1. Pd6Cd2ZnHf3(10-10) surface (space group P31m): ML-r2SCAN meta-GGA (r2SCAN) adsorption energy for *C 2.49 eV
2. C5H8NO8PSr2(111) surface (space group P-1): an ML model of the study of adsorption in HSE06 (starting from r²SCAN's structures) oxygen adsorption energy calculated with the HSE06 hybrid functional 2.99 eV
3. Os2Zr4C(311) surface (space group Fd-3m): ML-RPBE *OH adsorption energy ΔE from RPBE -2.06 eV
4. Fe5Si2Os5(0001) surface (space group P3m1): an ML model of the study of adsorption in HSE06+D4 (starting from r²SCAN's structures) ΔE_ads of O (HSE06-D4) -0.46 eV
5. BiNi3Se4(114) surface (space group I-42m): an ML model of the study of adsorption in HSE06+D4 (starting from r²SCAN's structures) ΔE_ads of H (HSE06-D4) -0.08 eV
6. Zn3Te2O (space group Cc), (100) surface: ML-RPBE H adsorption energy (RPBE) 0.84 eV
7. AlCu2Ti2(111) surface (space group Cmmm): ML-BEEF-vdW, on RPBE's structures BEEF-vdW adsorption energy of CO -1.98 eV
8. Mn3O2N(111) surface (space group I4/mcm): an ML model of the study of adsorption in HSE06+D4 (starting from r²SCAN's structures) ΔE_ads of H (HSE06-D4) -0.77 eV
9. RaSmCdPSe2 (space group Pnma), (100) surface: an ML model of the study of adsorption in HSE06 (starting from r²SCAN+rVV10's structures) oxygen adsorption energy calculated with the HSE06 hybrid functional 0.45 eV
10. HfNbMn (space group Imma), (010) surface: ML-RPBE H adsorption energy (RPBE) -0.84 eV
11. Ni3Mo2P(110) surface (space group Fd-3m): ML-RPBE H adsorption energy (RPBE) -0.72 eV
12. FeMnCuS4(101) surface (space group P4122): ML-RPBE S adsorption energy (RPBE) 0.40 eV